## Sr7Sc17Zn9Pt3 in P1
ML-r2SCAN meta-GGA results
atomic volume: 24.6 Å³ per atom

## Ti5Ga5Ni5Pd3Pt2 in Cmmm, #65
ML-r2SCAN meta-GGA results
universal elastic anisotropy index: 1.28

## La3Cu2Ge4 in C2/m, #12
ML-r2SCAN meta-GGA results
DOS at EF: 0.433 per eV per atom

## Ge7IrRh2 in C2/m, #12
ML-r2SCAN meta-GGA results
DOS at EF: 0.299 per eV per atom

## Mn6ReRh in P4/mmm
ML-r2SCAN meta-GGA results
unsigned degree of spin polarisation at EF: 25.6 %

## MgSi4(VO4)6 in R-3, #148, at T = 300 K
ML-r2SCAN meta-GGA results
heat-capacity-weighted anharmonic linewidth-to-frequency ratio in percent: 2.47

## Ga2Co3Sc in R-3m, #166
ML-r2SCAN meta-GGA results
imaginary dielectric function ε2 (interband only) at 1 eV: 38.3

## K3Li2TlBr6 in C2/m, #12
ML-r²SCAN with spin–orbit coupling results
spin-splitting coefficient α for conduction electrons: 0.0000 eV Å

## Sr4TiMg in P4/mmm, #123
ML-r2SCAN meta-GGA results
fraction of incident sunlight absorbed by an opaque specimen: 40.7 %

## LaSc6Hg2P3N2 in F-43m, #216
ML-r2SCAN meta-GGA results
optical reflectivity R at 550 nm: 37.5 %

## Ag4Pr3Se in Cmmm
ML-r²SCAN+rVV10 results
fraction of incident sunlight absorbed by an opaque specimen: 45.8 %

## Li(H2S)(SH) in C2/m, #12
ML-r²SCAN+rVV10 shifted to the HSE06 gap results
photovoltaic efficiency limit of a 0.5 μm film from direct optical transitions: 0.0 %

## Im-3m Na (110)/Fm-3m SnTe (100) stack, lattice match 3
ML-r²SCAN+rVV10 results
shortest interfacial contact distance: 3.07 angstrom

## Cu3W2O9 in P-1, #2
ML-r²SCAN+U+rVV10 results
predicted Eg^dir: 1.99 eV

## Ti5CO5 in C2/m, #12
ML-r2SCAN meta-GGA results
vibrational free energy F_vib at T = 100 K: 69.9 meV per atom

## BS in R-3m, F on S's site, in the growth that favours it most
ML-r²SCAN+rVV10 with HSE06 band edges results
remark: further charges may be stable
formation energy (charge +1, Fermi level at VBM): 2.46 eV